Output of a DFT surrogate for known or invented materials (not first-principles results).

When amorphous Sn0.55Ge0.23Zn0.13Al0.09O1.825 is calculated with ML-r²SCAN+rVV10 (remark: a learned potential made the glass), the density ρ is 5.77 g/cc.
We ran ML-r2SCAN on Mn8PS16Sb in R-3m, #166 and found that its incompressibility is 44.5 GPa.